Properties predicted by machine learning for materials that may not exist:

In0.4375Al0.1875Ga0.375P–Al0.125Ga0.875As0.0625Sb0.9375 heterointerface, (001) orientation, at the in-plane lattice constant of InP
functional: ML-HSE06+SOC
predicted band gap of Al0.125Ga0.875As0.0625Sb0.9375: 0.8 eV

Ge–MgSeTe (Te fraction 0.0625) heterointerface, (001) orientation, at the in-plane lattice constant of MgS0.45Se0.55
functional: ML-HSE06+SOC
predicted band gap of MgSe0.9375Te0.0625: 3.1 eV